A fitted model's guesses for possibly hypothetical materials.

When a Br-for-Se substitution in CsAs$_{2}$Se$_{3}$ (No. 62) is calculated with ML-r2SCAN+rVV10 with HSE06 band edges (remark: further charges may be stable), the transition level above valence band (+1/0) is 1.2 eV.
When the (001) surface of C13H11N3O (P-1) is calculated with ML-r2SCAN, the ionization potential is 5.3 eV.
We ran ML-r2SCAN+rVV10 on TaAgCs$_{2}$Te$_{4}$ (No. 5) and found that its bulk modulus is 14 GPa.
We ran ML-r2SCAN+rVV10 on the (11-20) surface of Cd2TeSe (P3m1) (from the bulk band edges) and found that its ionization potential is 5.5 eV.
When P6/mmm LaCu2(0001) on Cmc21 SrBi2Ta2O9(100) is calculated with ML-r2SCAN+rVV10 (remark: this method failed a lab check), the work of separation is 3.0 J/m².
When HfTlCu4N3O10 (P-1) is calculated with ML-HSE06, the estimated band gap is 2.9 eV.
We ran ML-r2SCAN on Bi$_{5}$TaZr$_{2}$HfRb (No. 166) and found that its formation energy is -0.3 eV per atom.
We ran ML-r2SCAN+rVV10 on a Pb(111) coating on BaF$_{2}$(110) (remark: this method failed a lab check) and found that its work of separation is 0.3 J/m².
We ran ML-r2SCAN on V2AlC on AlGaN2(0001) and found that its interface energy is -0.1 J/m².
When amorphous Si$_{0.08}$As$_{0.2}$Te$_{0.23}$Se$_{0.49}$ is calculated with ML-r2SCAN+rVV10 (remark: a learned potential made the glass), the Young's modulus is 15 GPa.
We ran ML-r2SCAN on Al$_{2}$GaCuO$_{5}$ (No. 47) (remark: without LO-TO splitting) and found that its highest zone-center phonon frequency is 835 cm⁻¹.
We ran ML-r2SCAN on the (001) surface of Sc2RhAl (P4/mmm) and found that its surface energy is 1.6 J/m².
When 1L α-In$_{2}$Se$_{3}$ (octahedral In down)/MoSi$_{2}$(110) is calculated with ML-r2SCAN+rVV10, the unrelaxed work of separation is 1.2 J/m².
When 1L BiOI/VS$_{2}$ is calculated with ML-r2SCAN+rVV10, the unrelaxed work of separation is 0.3 J/m².
We ran ML-r2SCAN+rVV10 on a Ru(0001) coating on MoSi-terminated Mo$_{3}$Si(001) (remark: this method failed a lab check) and found that its work of separation is 4.7 J/m².
We ran ML-HSE06+SOC on the junction between Cd$_{x}$Mg$_{1-x}$Te (x = 0.125) and Cd$_{x}$Mg$_{1-x}$Te (x = 0.375) grown on CdTe(001) (remark: this method failed a lab check) and found that its hole barrier from the first layer into the second is -0.2 eV.
When a Se monovacancy in AlAg$_{2}$BSe$_{4}$ (No. 82) is calculated with ML-DD-RSH-CAM (remark: further charges may be stable), the transition level above valence band (0/-1) is 2.1 eV.
When Zn$_{6}$Zr$_{6}$N (No. 227) is calculated with ML-r2SCAN, the bulk modulus is 123 GPa.
When Na14B2O17 (Immm) is calculated with ML-r2SCAN (remark: without LO-TO splitting), the highest zone-center phonon frequency is 1252 cm⁻¹.
We ran ML-r2SCAN on the (213) surface of V2W (I4/mmm) and found that its work function is 4.1 eV.
We ran ML-r2SCAN on the (332) facet of GaNiHf$_{4}$ (No. 124) and found that its surface energy is 2.1 J/m².
When a Hg-for-Cd substitution in CdMg$_{5}$S$_{6}$ (No. 12) (in the growth regime where the defect forms most readily) is calculated with ML-r2SCAN with HSE06 band edges (remark: further charges may be stable), the formation energy with Fermi level in mid gap is 0.1 eV.
When Ru$_{9}$In$_{6}$TaLa$_{6}$ (No. 63) is calculated with ML-r2SCAN, the plasma frequency is 2.0 eV.
We ran ML-r2SCAN+rVV10 on K$_{2}$Se(111) [Fm-3m] on top of ZrO$_{2}$(100) [Pca2$_{1}$] (remark: this method failed a lab check) and found that its work of separation is 0.4 J/m².